Predictions of a model fitted to DFT for known or invented materials.

ML-r2SCAN meta-GGA run on AcZn2TaN4 (space group No. 121) finished: effective mass of electrons = 0.4 m_0
ML-r2SCAN+rVV10 run on Cs18NaMg4Te4I16 (space group No. 198) finished: effective mass of electrons = 0.8 m_0
ML-r2SCAN meta-GGA run on Pb2(CO3)F2 (space group No. 60) finished: effective mass of electrons = 0.9 m_0
ML-r2SCAN meta-GGA run on Ag2Pd2TeO6 (space group No. 12) finished: effective mass of electrons = 0.9 m_0
ML-r2SCAN meta-GGA run on Ca3P2O8 (space group No. 15) finished: effective mass of electrons = 0.6 m_0
ML-r2SCAN+rVV10 run on Rb8Ba2Tl3As9 (space group No. 11) finished: effective mass of electrons = 0.9 m_0
ML-r2SCAN meta-GGA run on RbNa2CaF5 (space group No. 82) finished: effective mass of electrons = 0.6 m_0
ML-r2SCAN+rVV10 run on BaSr2Ti3P6O24 (space group P21/m) finished: effective mass of electrons = 17 m_0
ML-r2SCAN+U+rVV10 run on Mn13Zn2Pb3Cl36 (space group No. 4) finished: effective mass of electrons = 8 m_0
ML-r2SCAN+rVV10 run on SrAg2TiSe3S (space group No. 1) finished: effective mass of electrons = 1.4 m_0
ML-r2SCAN+rVV10 run on NpYBr6 (space group No. 5) finished: effective mass of electrons = 14 m_0
ML-r2SCAN meta-GGA run on CaLuO(AcO3) (space group No. 62) finished: effective mass of electrons = 0.6 m_0
ML-r2SCAN meta-GGA run on SrBeBiH (space group No. 186) finished: effective mass of electrons = 0.4 m_0
ML-r2SCAN+rVV10 run on CdScInCl6 (space group No. 163) finished: effective mass of electrons = 2.6 m_0
ML-r2SCAN+rVV10 run on C15H20N2O2 (space group C2) finished: effective mass of electrons = 6 m_0
ML-r2SCAN meta-GGA run on Li8USe6 (space group No. 148) finished: effective mass of electrons = 15 m_0
ML-r2SCAN meta-GGA run on TlGdBeF6 (space group No. 11) finished: effective mass of electrons = 6 m_0
ML-r2SCAN meta-GGA run on Tb2O2Te (space group No. 139) finished: effective mass of electrons = 2.0 m_0
ML-r2SCAN+rVV10 run on Rb2LaCeSe4 (space group No. 10) finished: effective mass of electrons = 13 m_0
ML-r2SCAN meta-GGA run on BaZnMoF7 (space group P21/c) finished: effective mass of electrons = 0.6 m_0
ML-r2SCAN meta-GGA run on GdDy2S6 (space group No. 2) finished: effective mass of electrons = 0.6 m_0
ML-r2SCAN meta-GGA run on NdPdSb (space group No. 216) finished: effective mass of electrons = 0.6 m_0
ML-r2SCAN+U run on Ti2V2O7 (space group No. 1) finished: effective mass of electrons = 7 m_0
ML-r2SCAN+rVV10 run on Cs5Nb2Te4Br9 (space group No. 71) finished: effective mass of electrons = 3 m_0